Surrogate-model predictions

ML-estimated r2SCAN+rVV10 run on orthorhombic CrB(010)/tetragonal Ba2ZrO4(001) interface (remark: this method failed a lab check: work of separation) finished: work of separation (WoS) = 1.47 J m-2